ML estimates (not first-principles results):

compound & method & remark & n-type SBH [eV] \\
\hline
I-4 Ni3P(100) on C2221 Y3TaO7(110) & ML-r2SCAN+rVV10 with HSE06 band edges & this method failed a lab check & 1.68 \\
ZrH$_2$ (101) on a CaSO$_4$ (001) substrate & ML-r2SCAN+rVV10 with HSE06 band edges & this method failed a lab check & 3.01 \\
Pm-3m HfRu(110) on P63mc CdS(10-10) & ML-r2SCAN+rVV10 with HSE06 band edges & this method failed a lab check & 0.06 \\
BaAg$_2$ (011) on an YCrO$_3$ (100) substrate & ML-r2SCAN+rVV10 with HSE06 band edges & this method failed a lab check & 1.61 \\
P6/mmm TaB2(0001) on P63/mmc WSe2(0001) & ML-r2SCAN+rVV10 with HSE06 band edges & this method failed a lab check & 0.60 \\
I41md NbAs(001) on Cmce P(010) & ML-r2SCAN+rVV10 with HSE06 band edges & this method failed a lab check & 0.28 \\
Pm-3m Sc3InN(100) on F-43m AlP(110) & ML-r2SCAN+rVV10 with HSE06 band edges & this method failed a lab check & 0.58 \\
P4/mbm Nb3Si2(110) on Cc Cu2SiS3(010) & ML-r2SCAN+rVV10 with HSE06 band edges & this method failed a lab check & 1.40 \\
Ni$_3$S$_2$ (10$\bar{1}$1) on a Sr$_2$TiO$_4$ (001) substrate & ML-r2SCAN+rVV10 with HSE06 band edges & this method failed a lab check & 1.16 \\
Hf$_3$AlN (010) on a WSe$_2$ (0001) substrate & ML-r2SCAN+rVV10 with HSE06 band edges & this method failed a lab check & 0.54 \\
Pm-3m FeCo(110) on I41/amd TiO2(101) & ML-r2SCAN+rVV10 with HSE06 band edges & this method failed a lab check & 0.21 \\
LiGa (111) on a La$_2$SiO$_5$ (100) substrate & ML-r2SCAN+rVV10 with HSE06 band edges & this method failed a lab check & 1.98 \\
Co$_2$FeAl (100) on a Ho$_2$O$_2$Se (01$\bar{1}$1) substrate & ML-r2SCAN+rVV10 with HSE06 band edges & this method failed a lab check; 4f levels left out & 1.05 \\
Ni$_3$Si (100) on an InGaSb$_2$ (001) [zincblende (100)] substrate & ML-r2SCAN+rVV10 with HSE06 band edges & this method failed a lab check & 0.07 \\
Ag$_2$F (10$\bar{1}$0) on a BaPdS$_2$ (010) substrate & ML-r2SCAN+rVV10 with HSE06 band edges & this method failed a lab check & 0.37 \\
TiSi$_2$ (111) [Fddd] on a Bi$_2$Te$_2$Se (0001) substrate & ML-r2SCAN+rVV10 with HSE06 band edges & this method failed a lab check & -0.69 \\